A fitted model's guesses for materials that may not exist:

When K2Zn2HfS5 (Pca21) is calculated with ML-DD-r²SCANH with spin-orbit coupling, the estimated band gap is 2.64 eV.
When Br₃Ge₂H₈SSi₂ (Pbca) is calculated with ML-r²SCAN+rVV10, the m_h* is 2.75 mₑ.
We ran ML-r2SCAN on the (101) surface of La4Ni3RuSi4 (P-4m2) and found that its specific surface energy is 1.13 J/m2.
When In0.375Ga0.625As/Si0.40625Ge0.5Sn0.09375 on AlAs0.25Sb0.75(001) is calculated with ML-HSE06 with spin–orbit coupling (remark: this method failed a lab check), the CBO (second layer − the first layer) is 0.17 eV.
We ran ML-r2SCAN on AlMnRuW (F-43m) and found that its bulk resistivity at room temperature is 24.9 micro-ohm cm.
When SmIn3Te3WO16 (Ccc2) is calculated with ML-r²SCAN+U and HSE06, the ε_s is 21.0.
When AuNbBr2 (C2) is calculated with ML-r²SCAN+rVV10, the estimated band gap is 0.08 eV.
We ran ML-r2SCAN on BLiO₈Zr₃ (R-3c) and found that its conduction-band effective mass is 2.35 mₑ.